Machine-learning estimates for known or invented materials (not first-principles results):

With ML-r2SCAN, we obtain for FGaO in Fddd, no. 70 an effective mass of holes in the c direction of 3.7 m₀.

With ML-r2SCAN, we obtain for Be$_{17}$Mg$_{10}$OsSe$_{12}$Te$_{16}$ in P2$_1$/c, no. 14 a volume of 23.1 Å³ per atom.